# Output of a DFT surrogate for possibly hypothetical materials (not simulated directly)

With ML-DFT (r2SCAN), we obtain for orthorhombic MnRhZn4 in Immm a plasma energy of 3.76 eV. Calculations on monoclinic NaLiAg2Bi4S8 in C2/c with ML-DFT (r2SCAN) yield an isotopically pure average lattice thermal conductivity at 300 K (r2SCAN, BTE) of 0.70 W/m·K.